Predictions of a model fitted to DFT.

With ML-r2SCAN+rVV10, we obtain for amorphous P10Ge9Te29Se52 (remark: a learned potential made the glass) a density (d) of 4.58 g/cm^3.